* CaGeTe3 (Cmm2, no. 35): ML-r2SCAN+rVV10 figure of merit ρ0λ 91 ×10⁻¹⁶ Ω m²
* K3PoF (Pm-3m, no. 221): ML-DFT-HSE06 estimated smallest direct gap including spin–orbit coupling (SOC) 2.08 eV
* GdMgVSnO7 (R3c): ML-DFT-r2SCAN longitudinal d_max 11.6 pC/N
* Cs2V2O(BO4)2 (Pmm2): ML-r2SCAN shifted to the HSE06 gap direct absorption coefficient at 589 nm 0.0 per μm